Surrogate-model predictions

Cu(110) (Fm-3m) on a TiGa3(101) (I4/mmm) substrate by ML-predicted r²SCAN+rVV10 -> work of separation 3.23 J m⁻²
Pd(001)/La2SiO5(100) by ML-predicted r²SCAN+rVV10 (remark: this method failed a lab check: a work of adhesion's change between two substrates) -> work of separation 1.13 J m⁻²
TiH2(101) (I4/mmm) on a NbAs2(20-1) (C2/m) substrate by ML-predicted r²SCAN+rVV10 -> work of separation 2.03 J m⁻²
NbSb2(20-1) (C2/m) on a HfO2(100) (Pca2_1) substrate by ML-predicted r²SCAN+rVV10 (remark: this method failed a lab check: work of separation) -> work of separation 0.79 J m⁻²
Pm-3m YMg(100) on P-3c1 Mg4Ta2O9(0001) by ML-predicted r²SCAN+rVV10 (remark: this method failed a lab check: work of separation) -> work of separation 1.22 J m⁻²
Pd(001)/Y-terminated YB2(11−21) by ML-predicted r²SCAN+rVV10 (remark: this method has passed no lab check, and failed one on pairs that react) -> work of separation 3.67 J m⁻²
Pm-3m ScRh3(111) on Fm-3m NiSi2(111) by ML-predicted r²SCAN+rVV10 -> work of separation 3.99 J m⁻²
Pm-3m MgAu(111) on P6/mmm SrPd5(0001) by ML-predicted r²SCAN+rVV10 -> work of separation 3.09 J m⁻²
P4/mmm CuAu(101) on Pm-3m BaSnO3(100) by ML-predicted r²SCAN+rVV10 (remark: this method failed a lab check: work of separation) -> work of separation 1.47 J m⁻²
NbB(010) (Cmcm) on a LaSn3(110) (Pm-3m) substrate by ML-predicted r²SCAN+rVV10 -> work of separation 3.04 J m⁻²
ZrS(001) (P4/nmm) on a Fe3O4(100) (Fd-3m) substrate by ML-predicted r²SCAN+rVV10 -> work of separation 1.04 J m⁻²
I4/mcm Ta2B(101) on Pnma Ca2Si(100) by ML-predicted r²SCAN+rVV10 (remark: this method failed a lab check: work of separation) -> work of separation 2 J m⁻²
Mo2C(101) (Pbcn) on a Ni3Sn4(20-1) (C2/m) substrate by ML-predicted r²SCAN+rVV10 -> work of separation 2.94 J m⁻²
Hf(0001) (P6_3/mmc) on an YSi2(001) (I4_1/amd) substrate by ML-predicted r²SCAN+rVV10 -> work of separation 3.88 J m⁻²
ZrTe5(010) (Cmcm) on a Mg2Si(111) (Fm-3m) substrate by ML-predicted r²SCAN+rVV10 (remark: this method failed a lab check: work of separation) -> work of separation 0.41 J m⁻²
HfN(100) (Fm-3m) on a CoSn2(100) (I4/mcm) substrate by ML-predicted r²SCAN+rVV10 -> work of separation 1.64 J m⁻²
Pd3Sn(100) (Pm-3m) on a CuS2(100) (Pa-3) substrate by ML-predicted r²SCAN+rVV10 -> work of separation 1.93 J m⁻²
Zr3Te(100) (I-4) on a LiH(100) (Fm-3m) substrate by ML-predicted r²SCAN+rVV10 (remark: this method failed a lab check: work of separation) -> work of separation 0.82 J m⁻²
I4/mmm SrGa4(112) on F-43m HfPdSn(100) by ML-predicted r²SCAN+rVV10 (remark: this method failed a lab check: work of separation) -> work of separation 2.22 J m⁻²
Au(100) (Fm-3m) on a MgAl2C2(10-11) (P-3m1) substrate by ML-predicted r²SCAN+rVV10 (remark: this method failed a lab check: work of separation) -> work of separation 1.87 J m⁻²
Cu2SnTe3(010) (Imm2) on a NbGe2(0001) (P6_222) substrate by ML-predicted r²SCAN+rVV10 -> work of separation 1.29 J m⁻²
TiSi2(001) (Cmcm) on a MnO2(110) (P4_2/mnm) substrate by ML-predicted r²SCAN+rVV10 (remark: this method failed a lab check: work of separation) -> work of separation 2.52 J m⁻²
BeS(110) (F-43m) on a Rb2O(110) (Fm-3m) substrate by ML-predicted r²SCAN+rVV10 -> work of separation 1.22 J m⁻²
Mg(0001)/Sr-terminated SrZrO3(010) by ML-predicted r²SCAN+rVV10 (remark: this method failed a lab check: a work of adhesion's change between two substrates) -> work of separation 0.74 J m⁻²